Machine-learning estimates, not calculations

formula & method & remark & result \\
\hline
Ni(001) coating on Ta$_{2}$O$_{5}$(110) (B-type pentoxide type) & ML-predicted r²SCAN+rVV10 & this method failed a lab check: a work of adhesion's change between two substrates & interfacial cleavage energy 1.47 J/m² \\
hexagonal MoP(10-10)/orthorhombic YScO$_{3}$(001) & ML-predicted r²SCAN+rVV10 & this method failed a lab check: work of separation & work of separation (WoS) 1.25 J/m² \\
monoclinic TaSe$_{3}$(001)/orthorhombic VB(010) & ML-predicted r²SCAN+rVV10 & - & work of separation (WoS) 2.53 J/m² \\
orthorhombic YF$_{3}$(010)/cubic Mg$_{2}$Si(110) & ML-predicted r²SCAN+rVV10 & - & work of separation (WoS) 0.85 J/m² \\
hexagonal NiSb(0001)/cubic ErAs(100) & ML-predicted r²SCAN+rVV10 & - & work of separation (WoS) 2.03 J/m² \\
cubic CoO(100)/rhombohedral CuGaO$_{2}$(01-12) & ML-predicted r²SCAN+rVV10 & - & work of separation (WoS) 1.79 J/m² \\
cubic PrPt$_{2}$(100)/tetragonal MnPt(001) & ML-predicted r²SCAN+rVV10 & - & work of separation (WoS) 3.68 J/m² \\
tetragonal Ag$_{2}$BaGeS$_{4}$(001)/SiO$_{2}$(001) [P4$_{1}$2$_{1}$2] & ML-predicted r²SCAN+rVV10 & - & work of separation (WoS) 1.6 J/m² \\
trigonal V$_{6}$C$_{5}$(0001)/cubic CdSe(110) & ML-predicted r²SCAN+rVV10 & this method failed a lab check: work of separation & work of separation (WoS) 1.48 J/m² \\
Ce(001) coating on HfN(001) (rock salt type) & ML-predicted r²SCAN+rVV10 & this method has passed no lab check, and failed one on pairs that react & interfacial cleavage energy 2.4 J/m² \\
Ca(111) coating on B-terminated NbB$_{2}$(0001) (aluminium diboride type) & ML-predicted r²SCAN+rVV10 & this method has passed no lab check, and failed one on pairs that react & interfacial cleavage energy 3.19 J/m² \\
hexagonal TaSi$_{2}$(10-10)/tetragonal Ta$_{2}$Ni(101) & ML-predicted r²SCAN+rVV10 & - & work of separation (WoS) 4.97 J/m² \\
cubic ScPt$_{3}$(111)/hexagonal Pt$_{2}$B(0001) & ML-predicted r²SCAN+rVV10 & - & work of separation (WoS) 4.09 J/m² \\
cubic Co$_{2}$MnGe(100)/cubic BaSnO$_{3}$(100) & ML-predicted r²SCAN+rVV10 & this method failed a lab check: work of separation & work of separation (WoS) 2.96 J/m² \\
Co(0001) coating on Ti-terminated Ti$_{2}$AlN(0001) (211 MAX type) & ML-predicted r²SCAN+rVV10 & this method has passed no lab check, and failed one on pairs that react & interfacial cleavage energy 5.26 J/m² \\
tetragonal Fe$_{2}$B(211)/orthorhombic Fe$_{3}$Al$_{2}$Si$_{4}$(021) & ML-predicted r²SCAN+rVV10 & - & work of separation (WoS) 3.86 J/m² \\
Fd-3m ScNi2(100) on P4132 Mo3Al2C(100) & ML-predicted r²SCAN+rVV10 & - & work of separation (WoS) 4.32 J/m² \\
Pbam Ru5Si3(010) on Pnma PdSi(101) & ML-predicted r²SCAN+rVV10 & - & work of separation (WoS) 3.33 J/m² \\
cubic Cs$_{2}$ZrCl$_{6}$(110)/orthorhombic Sr$_{3}$GeO(100) & ML-predicted r²SCAN+rVV10 & - & work of separation (WoS) 0.49 J/m² \\
Pm-3m MgAg(100) on I4/mcm RbN3(001) & ML-predicted r²SCAN+rVV10 & this method failed a lab check: work of separation & work of separation (WoS) 0.61 J/m² \\
cubic Rb$_{2}$Se(110)/orthorhombic Sb$_{2}$Se$_{3}$(100) & ML-predicted r²SCAN+rVV10 & - & work of separation (WoS) 0.44 J/m² \\
monoclinic TiO(20-1)/tetragonal LaOBr(001) & ML-predicted r²SCAN+rVV10 & this method failed a lab check: work of separation & work of separation (WoS) 0.63 J/m² \\
Pt3Sn(111) on Ti-ended Ti2GaC(0001) (211 MAX structure) & ML-predicted r²SCAN+rVV10 & this method has passed no lab check, and failed one on pairs that react & interfacial cleavage energy 4.96 J/m² \\
Fd-3m YPt2(100) on Fm-3m Co2MnSi(110) & ML-predicted r²SCAN+rVV10 & - & work of separation (WoS) 3.25 J/m² \\
hexagonal Ru(0001)/hexagonal WS$_{2}$(0001) & ML-predicted r²SCAN+rVV10 & this method failed a lab check: work of separation & work of separation (WoS) 1.47 J/m² \\
cubic Al(111)/monoclinic MgWO$_{4}$(010) & ML-predicted r²SCAN+rVV10 & this method failed a lab check: work of separation & work of separation (WoS) 0.62 J/m² \\
trigonal TiS$_{2}$(0001)/cubic UO$_{3}$(110) & ML-predicted r²SCAN+rVV10 & - & work of separation (WoS) 0.22 J/m² \\
Pm-3m SrTl(111) on Fd-3m Mg2GeO4(111) & ML-predicted r²SCAN+rVV10 & this method failed a lab check: work of separation & work of separation (WoS) 2.2 J/m² \\
cubic Ta$_{3}$Al$_{2}$C(110)/tetragonal Ga$_{2}$AsP(112) [zincblende (110)] & ML-predicted r²SCAN+rVV10 & this method failed a lab check: work of separation & work of separation (WoS) 2.26 J/m² \\
Pnma SrNbO3(101) on R-3m NaErS2(10-14) & ML-predicted r²SCAN+rVV10 & this method failed a lab check: work of separation & work of separation (WoS) 1.85 J/m² \\
cubic ScRh$_{3}$(111)/hexagonal LaGa$_{2}$(0001) & ML-predicted r²SCAN+rVV10 & - & work of separation (WoS) 3.52 J/m² \\
Zn(0001) coating on YVO$_{4}$(110) (zircon type) & ML-predicted r²SCAN+rVV10 & this method failed a lab check: a work of adhesion's change between two substrates & interfacial cleavage energy 0.43 J/m² \\